{"formula": "orthorhombic Ba2EuNbO6", "sg": "Pbcn, #60", "xc": "ML-r²SCAN", "hole effective mass [m0]": 4.1}